Machine-learning estimates, not calculations

I41/amd YSi2(103) on Fm-3m HfC(100) | ML-estimated r2SCAN+rVV10 | work of separation: 1.93 J/m²